Surrogate-model predictions

A nearest-neighbor pair of a missing Hf atom and Br at an O site in monoclinic HfO2 was studied in estimated HSE06 (remark: shallow levels aren't counted), where its transition level above valence band (-1/-3) equals 2.42 eV.